A fitted model's guesses (not simulated directly):

crystal	method	remark	work of adhesion (at most twice the metal's surface energy) [J/m²]
Ca(001) on MgTiO₃(0001)	ML-r²SCAN+rVV10	this method failed a lab check	1.11
Pd(111) on N-terminated Ta₂N(1̄21̄1)	ML-r²SCAN+rVV10	this method failed a lab check	3.81
Ir(001) on B-ended ZrB2(0001) (aluminium diboride structure)	ML-r²SCAN+rVV10	this method failed a lab check	5.7
Os(0001) on B-ended HfB2(0001) (aluminium diboride structure)	ML-r²SCAN+rVV10	this method failed a lab check	5.3
CoAl(110) on Ta-terminated tungsten carbide-type TaN(101̄2)	ML-r²SCAN+rVV10	this method failed a lab check	3.84
Ni(001) on Ga2O3(0001) (corundum structure)	ML-r²SCAN+rVV10	this method failed a lab check	1.80
CoAl(110) on KMgF₃(110)	ML-r²SCAN+rVV10	this method failed a lab check	0.59
Ce(001) on ZrN(001)	ML-r²SCAN+rVV10	this method failed a lab check	2.24
Co(0001) on C-terminated Ti₃AlC(001)	ML-r²SCAN+rVV10	this method failed a lab check	3.69
CoAl(110) on NiSi₂(110)	ML-r²SCAN+rVV10	this method failed a lab check	3.35
CuPd(110) on Y₂SiO₅(1̄11)	ML-r²SCAN+rVV10	this method failed a lab check	1.18
Cu(001) on N-terminated Ti₃AlN(111)	ML-r²SCAN+rVV10	this method failed a lab check	2.86